Calculated results with some random noise added

| Formula | Space group | Case | Method | Remark | Result |
|---|---|---|---|---|---|
| diamond cubic Si | Fd-3m | Ga on Si's site next to interstitial Li | approximate HSE06 | - | binding energy (positive if they attract) (between neutral defects) 2.12 eV |
| GaAs (gallium arsenide) | - | As–As defect pair (As_{Ga}–As_{Ga}) | approximate HSE06 | - | transition level above valence band (+3/+2) 0.39 eV |
| 4H-silicon carbide | - | O–Ge defect pair (O_{C}–Ge_{Si}) | approximate HSE06 | - | binding energy (positive if they attract) (Ge_Si(0) + O_C(+1) → Ge_Si–O_C(+1)) 0.54 eV |
| θ-alumina | - | diffusion of interstitial Ta, +2 charge state, unpaired electrons: 1 | approximate r2SCAN | - | migration barrier (along [0 0 1]) 1.5 eV |
| GaP (gallium phosphide) | - | vacancy–Zn defect pair (v_{P}–Zn_{Ga}) | approximate HSE06 | v_P can rearrange into a lower defect | binding energy (positive if they attract) (Zn_Ga(-1) + v_P(+3) → Zn_Ga–v_P(+2)) 1.12 eV |
| alpha-tin monoxide | - | vacancy–F defect pair (v_{O}–F_{O}) | approximate HSE06 | - | transition level above valence band (+3/+1) -0.45 eV |
| monoclinic hafnium oxide | No. 14 | Ti–Mg defect pair (Ti_{Hf}–Mg_{Hf}) | approximate HSE06 | Mg_Hf–Ti_Hf(-4) may not be converged | binding energy (positive if they attract) (Mg_Hf(-2) + Ti_Hf(-2) → Mg_Hf–Ti_Hf(-4)) -0.75 eV |
| InGaZnO4 | P2/m | Ga on Zn's site next to Li on Zn's site, an ordered alloy | approximate HSE06 | - | binding energy (positive if they attract) (between neutral defects) 3.06 eV |
| Rh (rhodium) | - | v_{Rh}-mediated Pd_{Rh} diffusion | approximate r2SCAN | - | migration barrier (in all three dimensions) 1.98 eV |
| monoclinic zirconia | - | Sr–Al defect pair (Sr_{Zr}–Al_{Zr}) | approximate HSE06 | the host may rearrange around Al_Zr–Sr_Zr(-1); the host may rearrange around Sr_Zr(0) | binding energy (positive if they attract) (Al_Zr(-1) + Sr_Zr(0) → Al_Zr–Sr_Zr(-1)) 1.45 eV |
| orthorhombic nickel monosilicide | - | v_{Ni}-mediated Mo_{Ni} diffusion | approximate r2SCAN | - | migration barrier (along [0 1 0]) 2.36 eV |
| alpha-quartz SiO2 | P3221 | F on O's site next to Mg on Si's site | approximate HSE06 | the host may rearrange around F_O–Mg_Si(+2); the host may rearrange around F_O–Mg_Si(+1) | transition level above valence band (+2/+1) 0.26 eV |
| cubic indium oxide | - | Ti–Ga defect pair (Ti_{In}–Ga_{In}) | approximate HSE06 | - | binding energy (positive if they attract) (Ga_In(0) + Ti_In(+1) → Ga_In–Ti_In(+1)) 0.25 eV |
| GaN (gallium nitride) | - | Mg–Ca defect pair (Mg_{Ga}–Ca_{Ga}) | approximate HSE06 | the host may rearrange around Ca_Ga–Mg_Ga(+1) | binding energy (positive if they attract) (Ca_Ga(+1) + Mg_Ga(0) → Ca_Ga–Mg_Ga(+1)) 1.05 eV |
| ZnTe (zinc telluride) | - | H–Cl defect pair (Hᵢ–Cl_{Te}) | approximate HSE06 | - | binding energy (positive if they attract) (Fermi level at the valence band's top) -0.03 eV |
| β-gallium oxide | - | Ge–C defect pair (Ge_{Ga}–C_{O}) | approximate HSE06 | - | transition level above valence band (0/-1) 3.5 eV |